Estimates, from a fitted model

Columns: ML-estimated minimum direct gap [electron-volts]; ML-estimated thermal conductivity [W/m·K]; ML-estimated Debye characteristic temperature [kelvins]
Ba$_{0.66}$Sr$_{0.34}$TiO$_{3}$ | 3.68, 3.58, 443
Fe$_{3.97}$Cu$_{0.03}$Nb$_{2}$S$_{9}$ | 0.69, 2.37, 313
NaTa$_{0.9}$W$_{0.1}$O$_{3}$ | 3.97, 2.65, 466
C$_{0.0038}$Si$_{0.0922}$Ge$_{0.882}$Sn$_{0.022}$ (space group No. 227) | 0.76, 8.4, 365
YbGdS$_{3}$ | 1.40, 1.48, 264
Er2Mn2S7 | 1.60, 1.93, 287
La$_{2}$Co$_{2}$S$_{5}$ | 0.84, 1.46, 307
CsBi2Br7 | 2.97, 0.285, 107
Sr$_{2}$BiNbO$_{6}$ (space group No. 148) | 3.27, 1.31, 352
NaIrO$_{2}$ | 2.52, 10.8, 387
NaMg2SnGeH5 | 2.52, 2.01, 343
BaCd$_{0.75}$Sn$_{0.25}$O$_{3}$ | 3.33, 1.62, 318
ErK3Se3 | 3.25, 1.32, 183
BaTbTlSe$_{3}$ | 2.24, 0.80, 177
Cs$_{3}$Al$_{7}$W$_{3}$Se$_{12}$S$_{6}$ | 2.20, 1.15, 181
C3H18N3Bi2Br0.45I8.55 (space group P63/mmc) | 2.33, 0.90, 149
PrTeCl | 1.52, 1.33, 231
MgS$_{3}$ | 2.91, 2.91, 340
PbMo$_{0.7}$W$_{0.3}$O$_{4}$ | 3.67, 1.35, 235
Cu$_{0.65}$Ga$_{0.5842}$La$_{0.0307}$Ge$_{0.375}$S$_{2}$ | 2.65, 1.61, 320
Ga$_{0.11}$F$_{0.89}$ | 5.23, 2.24, 234
thallous triiodide (TlI$_{3}$) | 1.51, 0.444, 92.1
Pd0.79Pt0.21S | 1.05, 8.0, 262